Estimates, from a fitted model

For each compound: ML-estimated θ_D [kelvins]; ML-estimated formation enthalpy [eV per atom]; ML-estimated bulk modulus K [GPa]; ML-estimated thermal conductivity [W/(m K)]
K2.99Na0.01NdGe3H2O10 | 340, -2.2, 52, 1.38
Co2PHO5 | 430, -1.8, 80, 3.37
MnCo7 | 450, -0.04, 160, 71
Ba2RuTeO6 | 290, -2.1, 90, 1.37
BePt (P2_13, no. 198) | 350, -0.69, 220, 47.2
Fe2.64Ge0.75Sn0.25Te2 | 220, -0.16, 44, 3.40
Ce0.3Ho0.7 | 150, -0.05, 33, 8.0
Sn3W2Ge3Zn3O21 | 460, -1.9, 170, 3.42
LaSe3 | 220, -1.5, 47, 6.0
LaCd3Mn4O12 (Im-3) | 470, -2.0, 190, 3.13
Ti2Ni0.86Ir3.14B3 | 440, -0.75, 290, 8.7
TiVSi | 510, -0.66, 150, 23.9
LuPdAs | 250, -1.2, 120, 2.50
CdAu0.8S0.2 (P2/m, no. 10) | 150, -0.24, 90, 27.8
Ca2CuMoO6 | 450, -2.4, 120, 2.19
La3Si4Ag4 | 320, -0.54, 90, 9.5
Ti0.9Rh0.1B4.2 | 1000, -0.54, 230, 31.3
Mn3Ge2Te6 | 160, -0.34, 28, 1.60
ZnGeSb2S2 | 240, -0.40, 38, 1.54
Li15Nd2Al3Se15 | 280, -1.5, 37, 1.11
Sr3NiNbO6 (R-3c) | 430, -2.9, 120, 1.52
AsMnPtTiV | 310, -0.66, 150, 3.89
Ba2AgS2H (P21/c) | 220, -1.5, 42, 1.05
Mn2.66Rh5C0.5Ta1.5 | 330, -0.46, 220, 13.8
V2Ni0.782Pd0.068Se4 (C2/m) | 260, -0.76, 80, 2.26
Tm3Re7 (I-43m, no. 217) | 240, -0.25, 220, 11.2
Yb23Lu6 | 120, -0.06, 20, 1.44
Ni0.85Pt0.15CoP | 420, -0.55, 200, 5.2
Cu0.998Co0.002O2 | 440, -0.31, 90, 17.8
Nb0.8Co0.25Ni0.75Sb | 310, -0.37, 130, 3.81
InGa2As3 (Cc, no. 9) | 300, -0.37, 70, 8.2
Sr1.98MnZn2As2Pb0.02O2 | 250, -1.6, 65, 2.00